Machine-learning estimates, not calculations

We ran ML-predicted r2SCAN+rVV10 on P21/c ZnAs2(100) on Pca21 CoAsS(010) and found that its work of interfacial separation is 0.97 J m-2.
When an orthorhombic NiB(110)/cubic YPt<sub>3</sub>(110) stack is calculated with ML-predicted r2SCAN+rVV10, the work of interfacial separation is 4.72 J m-2.
We ran ML-predicted r2SCAN+rVV10 on an orthorhombic PtF<sub>4</sub>(100)/cubic AlP(110) stack and found that its work of interfacial separation is 3.06 J m-2.
We ran ML-predicted r2SCAN+rVV10 on the Ce(111)/GeO<sub>2</sub>(0001) (quartz structure) interface (remark: this method failed a lab check: a work of adhesion's change between two substrates) and found that its work of separation (WoS) is 0.82 J m-2.